Machine-learning estimates

We ran ML-r²SCAN with HSE06 band edges on Pt on Mg's site in Y2MgPtO6 (space group P21/c) (in the growth that favours it most) (remark: further charges may be stable) and found that its energy of formation for net charge +2 with the electron chemical potential at the VBM is -1.47 eV.